Q: What does ML-r2SCAN with HSE06 band edges give for Pt_{Cu} in monoclinic CuPaSTe (#14) (at the chemical potential limit most favorable to the defect) (remark: further charges may be stable)?
A: The formation energy (EF = Eg/2) is 1.21 eV.

Task: estimate the ML-r2SCAN+rVV10 result for a-Sn-Ga-In-Zn-O (cation ratio Sn:Ga:In:Zn = 64:18:11:7) (remark: a learned potential made the glass).
Answer: elastic modulus (E) 126 GPa

Q: What does ML-r2SCAN+rVV10 with HSE06 band edges give for PtSe2 monolayer in contact with VN(100) (remark: this method failed a lab check)?
A: The Schottky barrier height for electrons is 0.52 eV.

Q: What does ML-DFT (r2SCAN) give for orthorhombic LiNbO4Rb2 (#36)?
A: The E_f is -2.44 eV atom⁻¹.

Q: What does ML-DFT (r2SCAN) give for Mg3BeS4 (R3m)?
A: The εs is 7.0.

Task: estimate the ML-GW (G0W0 from r2SCAN) result for tetragonal lanthanum phosphate (LaPO4) (#141).
Answer: estimated bandgap energy 8.73 eV

Task: estimate the ML-r2SCAN+rVV10 result for Ru(0001) on a VSi-terminated V3Si(001) (A15 structure) substrate (remark: this method failed a lab check).
Answer: work of interfacial separation per unit area 5.15 J/m2

Task: estimate the ML-r2SCAN with HSE06 band edges result for a thulium atom occupying a tin lattice site in ZnSnO3 (R3c, no. 161) (remark: further charges may be stable; 4f levels left out).
Answer: charge-state transition level (0/−) referenced to the VBM 0.82 eV

Q: What does ML-DFT (r2SCAN) give for a Nb3W gate on amorphous Al2O3 (remark: a learned potential made the glass; this method failed a lab check)?
A: The gate electrode EWF is 3.88 eV.

Q: What does ML-DFT (r2SCAN) give for crystalline HfWC2 on amorphous ZrO2 (remark: a learned potential made the glass; this method failed a lab check)?
A: The gate electrode EWF is 3.90 eV.

Q: What does ML-r2SCAN+rVV10 with HSE06 band edges give for a Cu3Au(110) contact to CaF2(111) (remark: this method failed a lab check)?
A: The Schottky barrier height for electrons is 3.34 eV.

Task: estimate the ML-hybrid DFT (HSE06) result for triclinic ClLuMoO4 (#2).
Answer: estimated bandgap energy 3.94 eV